Values estimated by a neural network for known or invented materials:

compound	symmetry	functional	single-crystal elastic constant C12 [GPa]
Sc11TeS4	Cm	ML-r²SCAN	52
Ca(SH)Br	P63mc	ML-r²SCAN+rVV10	19
Pu2O2B	P-3m1	ML-r²SCAN	71
Ca2La2NiOs4	P63/mmc	ML-r²SCAN	100
TiMoFe	Imma	ML-r²SCAN	111
Ba3GeO5	I4/mcm	ML-r²SCAN	45
Ca2Au3Ir	Cm	ML-r²SCAN	71
CaScAuTe2S	Cmcm	ML-r²SCAN	37